In place of calculations or measurements, all entries below give a machine-learned model's estimate of what the named method would yield. Some random noise has been added.

For the defect-pair binding energy for Bi occupying one O site in the first coordination shell of the Pt-on-Al substitution in θ-Al2O3 (remark: all defects neutral), the surrogate HSE06 value is about 1.68 eV.
The surrogate HSE06 number for the binding energy (cost of moving the two defects far apart, all species neutral) of the nearest-neighbour configuration of Ca substituting for Si and the V_Si defect in SiO2 is about 2.9 eV.
Next is a vacancy whose nearest neighbours include one Be and two Al in Si (Fd-3m) (remark: all defects neutral), where surrogate HSE06 puts the cumulative binding energy at about 4.0 eV.
In the surrogate r2SCAN description of an interface holding H at 2.8 atoms per nm² between Cr(110) and scheelite-type PbWO4(101) (remark: not checked against measurements), the relaxed work of separation is about 0.8 J/m².
The table lists the surrogate r2SCAN best-site segregation energy for the H interstitial at the plane of contact between CoSi and SiGe(001) (remark: an idealized interface) as -1.4 eV.
[surrogate r2SCAN] The work of separation after relaxation for the Al(001)/molybdenum disilicide-type MoSi2(001) interface after the addition of C at 3.3 atoms per nm² (remark: not checked against measurements) is about 1.5 J/m².
The value we adopt for the surrogate r2SCAN best-site segregation energy of O at an interstitial site placed at the MoAl5-on-Ge(111) interface (remark: an idealized interface) is about -1.93 eV.
Turning to a pair of adjacent defects in monolayer WS2 comprising Mg occupying one W site and a single Te atom replacing S, the surrogate HSE06 binding energy (separated minus paired, all defects neutral) amounts to about 0.8 eV.
The surrogate HSE06 number for the neutral binding energy (referenced to the two isolated neutral defects, positive if pairing is favoured) of a defect pair in zircon, ZrSiO4 with substitutional La on the Zr site next to S at an interstitial site is 1.5 eV.
In the surrogate r2SCAN+rVV10 description of Ag(111) deposited over a sheet density of 1.4e15 B atoms per cm² on TaN(10-11) (ε-TaN structure) (remark: this method has passed no lab check, and failed one on pairs that react), the relaxed work of separation (cost per unit area of detaching the film, with the impurity on the more favourable face) is 1.4 J/m².
Within the surrogate HSE06 approximation, the pair binding energy (neutral charge states, negative if unbound) for the nearest-neighbour pair of Br at a site normally held by As and vanadium occupying one B site in BAs takes the value 1.64 eV.
The surrogate HSE06 value of the defect-pair binding energy for one S atom in place of a host O atom with the Fe-on-Y substitution as its nearest neighbour in Y2O3 (Ia-3) (remark: all defects neutral) is about 1.3 eV.
According to surrogate r2SCAN+rVV10, the relaxed interfacial work of separation for the CuAu(101)/rock salt-type LiF(001) boundary decorated with Mn at 0.83 monolayer coverage (remark: this method failed a lab check: a work of adhesion's change between two substrates) equals 1.02 J/m².
The surrogate r2SCAN result for the segregation energy (dopant energy at the best interface site minus that inside the semiconductor) of Mo on Si(111) with substitutional B on the Si site at the interface (remark: an idealized interface) is about -0.2 eV.
The surrogate HSE06 value of the complex binding energy (sum of the two neutral formation energies minus that of the neutral pair) for Al substituting for Ge next to an interstitial Na atom in germanium is 1.02 eV.
Result for the nearest-neighbour pair of an interstitial Na atom and one S atom in place of a host Si atom in Si (Fd-3m) (remark: all defects neutral), surrogate HSE06 level, defect-defect binding energy: about 0.81 eV.
The surrogate r2SCAN functional places the best-site segregation energy for Ga on the Ge sublattice in the interfacial region of ZrNi2Ga/Ge(110) (remark: an idealized interface) at -0.6 eV.
